Estimated by a model fitted to DFT

Crystal & System & Method & Remark & (0/1+) CTL below the CBM [eV] \\
\hline
c-Si & Cu$_{\mathrm{i}}$–S$_{\mathrm{Si}}$ & ML-estimated DFT-HSE06 & shallow levels aren't counted & 0.31 \\